According to ML-HSE, HfMo2O8 [P213] has an estimated SOC-corrected minimum direct gap of 4.95 eV.
According to ML-r²SCAN, triclinic LiAg3Mo2S8 [P-1] has a vibrational free energy at 100 K of 32.6 meV/atom.
According to ML-r²SCAN, tetragonal La2CuIn [P4/mmm] has a wavelength of the reflectance dip of 632 nm.
At the ML-r²SCAN level, orthorhombic BaZn(CO3)F2 [Pbcm] shows a stiffness coefficient c11 of 132 GPa.